Estimates, from a fitted model

A: Nb0.8Ir0.01Co0.99Sb has an ML-estimated lattice thermal conductivity of 8.8 W/(m K).
Similarly, the ML-estimated electronic dielectric constant of GeO is 7.0.
Ni₃Se₀.₆S₃.₄ -> ML-estimated Debye temperature Θ_D: 378 K
yeah vanadium nickel phosphide (V₀.₉₇Ni₀.₀₃P₄) (No. 15) has an ML-estimated band gap E_g of 1.2 eV
The room-temperature ML-estimated fundamental gap of K₂O₀.₂₅Se₀.₇₅ is 2.21 eV.
The ML-estimated high-frequency dielectric constant associated with gallium copper telluride (GaCu₁₅Te₁₀) is 9.
Table 1. Selected properties of aluminum gallium antimonide (Al₀.₀₃Ga₀.₉₇Sb). ML-estimated energy gap: 0.72 electron volts
Room-temperature ML-estimated band gap energy of thallium niobium telluride (Tl₃NbTe₄): 1.01 eV
We take the ML-estimated Young modulus of ZnSc₂S₀.₂₉Se₃.₇₁ to be 70 GPa.
ML-estimated thermal conductivity of AlOF is 15.2 W m⁻¹ K⁻¹ at RT.
yeah NaSr2BaSnAs3 has an ML-estimated energy gap of 1.00 eV
RT ML-estimated band-gap energy of rubidium indium silver selenide (Rb₂In₃AgSe₆): 1.8 electron volts